Compound & Method & Remark & Volumetric mass density [g/cc] \\
\hline
amorphous La20.6Si16.6B3.2O40.5N19 & ML-r2SCAN+rVV10 & a learned potential made the glass & 4.9 \\
amorphous tungsten-iridium (87 at.% W and 13 at.% Ir) & ML-DFT-r2SCAN & a learned potential made the glass & 16.6 \\
amorphous Si43B36N21 oxynitride with 14% N & ML-r2SCAN+rVV10 & a learned potential made the glass & 2.5 \\
amorphous IGZO (In:Ga:Zn = 53:36:11) & ML-r2SCAN+rVV10 & a learned potential made the glass & 6.2 \\
amorphous tungsten-germanium-antimony (74 at.% W, 11 at.% Ge and 15 at.% Sb) & ML-r2SCAN+rVV10 & a learned potential made the glass & 15.2 \\
amorphous iron-antimony-tellurium (4 at.% Fe, 18 at.% Sb and 78 at.% Te) & ML-r2SCAN+rVV10 & a learned potential made the glass & 5.8 \\
amorphous Al39W31Mg23Si7 oxide & ML-r2SCAN+rVV10 & a learned potential made the glass & 4.5 \\
amorphous Si-Y-Al-Mg-O (cation ratio Si:Y:Al:Mg = 58:21:13:8) & ML-r2SCAN+rVV10 & a learned potential made the glass & 3.1 \\
amorphous Ga-Zn-W-In-O (cation ratio Ga:Zn:W:In = 45:39:11:5) & ML-r2SCAN+rVV10 & a learned potential made the glass & 5.7 \\
amorphous Mg-doped GeO2 (19 cation % Mg) & ML-r2SCAN+rVV10 & a learned potential made the glass & 4.0 \\
amorphous Ta-Si-Hf-O (cation ratio Ta:Si:Hf = 39:31:30) & ML-r2SCAN+rVV10 & a learned potential made the glass & 6.3 \\
amorphous iron-bismuth (89 at.% Fe and 11 at.% Bi) & ML-DFT-r2SCAN & a learned potential made the glass & 8.3 \\
amorphous In51Sn25Ti24 oxide & ML-r2SCAN+rVV10 & a learned potential made the glass & 6.2 \\
amorphous Ta-La-Hf-O (cation ratio Ta:La:Hf = 67:22:11) & ML-r2SCAN+rVV10 & a learned potential made the glass & 7.6 \\
amorphous Ba-Ga-O (cation ratio Ba:Ga = 57:43) & ML-r2SCAN+rVV10 & a learned potential made the glass & 5.3 \\
amorphous Sn-Si-Al-O (cation ratio Sn:Si:Al = 53:36:11) & ML-r2SCAN+rVV10 & a learned potential made the glass & 4.6 \\
amorphous Si51Sr42Fe7 oxide & ML-r2SCAN+rVV10 & a learned potential made the glass & 3.6 \\
amorphous Fe67Si22B11 & ML-DFT-r2SCAN & a learned potential made the glass & 6.7 \\
amorphous Si-Ge-Y-O (cation ratio Si:Ge:Y = 58:35:7) & ML-r2SCAN+rVV10 & a learned potential made the glass & 3.0 \\
amorphous silicon-boron-phosphorus (46 at.% Si, 32 at.% B and 22 at.% P) & ML-DFT-r2SCAN & a learned potential made the glass & 3.8 \\
amorphous niobium-silicon-boron (61 at.% Nb, 11 at.% Si and 28 at.% B) & ML-DFT-r2SCAN & a learned potential made the glass & 7.2 \\
amorphous Te-Nb-Ti-O (cation ratio Te:Nb:Ti = 60:32:8) & ML-r2SCAN+rVV10 & a learned potential made the glass & 5.1 \\
amorphous cobalt-tin-iron-molybdenum (64 at.% Co, 21 at.% Sn, 11 at.% Fe and 4 at.% Mo) & ML-DFT-r2SCAN & a learned potential made the glass & 8.8 \\
amorphous Bi-Y-Si-O (cation ratio Bi:Y:Si = 49:29:22) & ML-r2SCAN+rVV10 & a learned potential made the glass & 6.6 \\
amorphous Zr-Hf-La-Zn-O (cation ratio Zr:Hf:La:Zn = 38:29:20:13) & ML-r2SCAN+rVV10 & a learned potential made the glass & 6.9 \\
amorphous zirconium-lanthanum-nickel (49 at.% Zr, 33 at.% La and 18 at.% Ni) & ML-DFT-r2SCAN & a learned potential made the glass & 6.7 \\
amorphous Ge34Ga34Ag6Se26 & ML-r2SCAN+rVV10 & a learned potential made the glass & 5.4 \\
amorphous Sn-Ga-In-Al-O (cation ratio Sn:Ga:In:Al = 41:22:21:16) & ML-r2SCAN+rVV10 & a learned potential made the glass & 6.0 \\
amorphous Al46B27Mg14Si13 oxynitride with 60% N & ML-r2SCAN+rVV10 & a learned potential made the glass & 2.8 \\
amorphous Hf90Al10 oxynitride with 52% N & ML-r2SCAN+rVV10 & a learned potential made the glass & 9.6 \\
amorphous Zn72P19In9 oxide & ML-r2SCAN+rVV10 & a learned potential made the glass & 5.0 \\
amorphous germanium-arsenic-sulfur (21 at.% Ge, 46 at.% As and 33 at.% S) & ML-r2SCAN+rVV10 & a learned potential made the glass & 3.9 \\